Within ML-r²SCAN+rVV10, amorphous Sn34Zn32In26Ga8 oxide (remark: a learned potential made the glass) is found to have an E_form of -1.74 eV atom⁻¹.
Within ML-DFT (r2SCAN), amorphous Ni–Mo–B–P (64 at.% Ni, 9 at.% Mo, 7 at.% B and 20 at.% P) (remark: a learned potential made the glass) is found to have an E_form of -0.26 eV atom⁻¹.
amorphous La–Ge–Se (16 at.% La, 28 at.% Ge and 56 at.% Se) was studied in ML-r²SCAN+rVV10 (remark: a learned potential made the glass), where its E_form equals -0.70 eV atom⁻¹.
Within ML-r²SCAN+rVV10, amorphous Ti61Si27Zr7Al5 oxide (remark: a learned potential made the glass) is found to have an E_form of -3.20 eV atom⁻¹.